# Neural-network predictions (not simulated directly)

Ca3Al2Ge3O12 garnet, lithium on the calcium site, in the growth regime where the defect forms most readily by ML-r2SCAN with HSE06 band edges (remark: further charges may be stable) → formation energy with Fermi level in mid gap 0.72 eV
Ti5Cu8Zn3 in Pm-3m by ML-DFT (r2SCAN) → formation energy -0.12 eV/atom
amorphous HfMgO3 on monolayer MoSe2 by ML-r2SCAN with hybrid band edges (remark: a learned potential made the glass; this method failed a lab check) → electron barrier 2.58 eV
Ti3Al7 in C2/m by ML-DFT (PBEsol) → predicted band gap 0.00 eV
MgBe5As2P2 in C2/c by ML-hybrid DFT (HSE06) → static dielectric constant 17.7
Ti2IrAl in F-43m by ML-DFT (r2SCAN) → formation energy -0.77 eV/atom
Sr2Ca6Mg4Sb7P in P-1 by ML-r2SCAN+rVV10 → shear modulus 28.5 GPa
Cs2Zn3F8 in Cmmm by ML-DFT (r2SCAN) → hole mass 2.88 m_e
Nb2Fe4O9 in Pbcn by ML-r2SCAN+U → bulk modulus 160 GPa
orthorhombic MgB7(011)/trigonal SnO2(10-10) junction by ML-r2SCAN+rVV10 (remark: this method failed a lab check) → work of separation 2.98 J/m²
amorphous Hf53Al32Ba15 oxide by ML-r2SCAN+rVV10 (remark: a learned potential made the glass) → density 6.97 g/cm³
amorphous 72.6ZnO·15.3In2O3·12.1Al2O3 by ML-r2SCAN+rVV10 (remark: a learned potential made the glass) → density 5.45 g/cm³
SrHfN2 in P2_1/c, nitrogen self-interstitial by ML-hybrid DFT (HSE06) (remark: further charges may be stable) → transition level above valence band (0/-1) 1.50 eV
amorphous Mg75Ta25 oxynitride with 5% N by ML-DFT (r2SCAN) (remark: a learned potential made the glass) → static dielectric constant 13.7
copper germanium selenide(101) surface in Imm2 by ML-RPBE → adsorption energy of OOH by RPBE 3.76 eV
FeCuAu2 in P-1 by ML-DFT (r2SCAN) → bulk modulus 151 GPa
InP/In0.125Ga0.875As0.0625Sb0.9375 on GaSb(001) by ML-HSE06 + SOC (remark: this method failed a lab check) → electron barrier from the first layer into the second 0.30 eV
LiMg2Al2PTe4 in P2_1 by ML-DFT (r2SCAN) → bulk modulus 39.8 GPa
Pb3CdO4 in Pmmn, (100) surface by ML-r2SCAN+rVV10 → ionization energy 4.84 eV
cubic LaB6(111)/orthorhombic Si2N2O(110) junction by ML-r2SCAN+rVV10 (remark: this method failed a lab check) → work of separation 1.61 J/m²
BaB2C16 in Cmmm by ML-DFT (r2SCAN) → plasma frequency 3.09 eV
Ca5Mg10Fe9 in Amm2 by ML-r2SCAN+rVV10 → bulk modulus 45.7 GPa
cubic Cs2GeF6(110)/rhombohedral Ni3C(01-12) junction by ML-r2SCAN+rVV10 (remark: this method failed a lab check) → work of separation 0.63 J/m²
La2Ni4GaAl in P-3m1 by ML-DFT (r2SCAN) → predicted band gap 0.00 eV
Rh2CuAg in Fm-3m by ML-PBEsol + SOC → phonon-limited resistivity at 300 K 14.1 μΩ cm
Ga2AlAs3 in C2 by ML-HSEsol → electronic permittivity 9.9
Zr2TiSi in P42/n, (210) surface by ML-RPBE → adsorption energy of O by RPBE -3.13 eV
α-NdB3O6(10-1)/tetragonal SnO2(100) by ML-r2SCAN+rVV10 with HSE06 band edges (remark: 4f levels left out) → valence offset (film less substrate) 0.78 eV
BaBi2PtS5 in I4/mcm by ML-DFT (r2SCAN) (remark: without LO-TO splitting) → highest zone-center phonon frequency 365 cm-1
lanthanum polyphosphate in P-4m2 by ML-DFT (r2SCAN) → mean electron effective mass 8.5 m_e
GaN(10-10)–Pd3Pb interface by ML-DFT (r2SCAN) → interface energy 1.48 J/m²
BaSrTlBiC12 in R3c by ML-DFT (r2SCAN) → electronic permittivity 5.35